All results below come from a machine-learned surrogate that estimates what the named method would give; none is a calculation or measurement. Some random noise has been added.

The ML-predicted HSE06 value of the neutral-pair binding energy for the Ru interstitial immediately neighbouring an extra Na atom between lattice sites in SiGe is 0.79 eV.
In the case of Zn substituting for Si at the plane of contact between TaIr3 (relaxed from COD 1538001) and Si(110) (remark: an idealized interface), the energy of segregation (dopant at the optimal interface site minus dopant in the semiconductor) from ML-predicted r2SCAN is -2.4 eV.
Estimated impurity-modified work of separation for RuAl(110) deposited over 4.0 P atoms per square nanometre on ZrO2(111) (baddeleyite structure) (remark: this method failed a lab check: a work of adhesion's change between two substrates) (ML-predicted r2SCAN+rVV10): 0.37 J/m².
Applied to Co at an interstitial site in the interfacial region of ErS/Si(111) (remark: an idealized interface), ML-predicted r2SCAN gives the solute segregation energy (energy with the dopant at its preferred interface site less that with it in the semiconductor) as -1.37 eV.
With ML-predicted HSE06, the neutral-pair binding energy for an interstitial Ru atom and an extra H atom between lattice sites on neighbouring sites in germanium is 2.12 eV.
We consider Hf-ended HfB2(0001) (aluminium diboride structure) coated with Pb(111), with Si at a dose of 6.5e14 cm^-2 at the boundary (remark: this method has passed no lab check, and failed one on pairs that react), for which the ML-predicted r2SCAN+rVV10 separation energy per unit area (after relaxation, impurity kept on the side that minimizes the energy) is about 1.4 J/m².
